Task: estimate the ML-r2SCAN result for In2La6Ni (P-62m, No. 189).
Answer: shear modulus 15.2 GPa

Q: What does ML-r2SCAN give for B18C5Te17 (I-4, No. 82)?
A: The shear modulus is 72 GPa.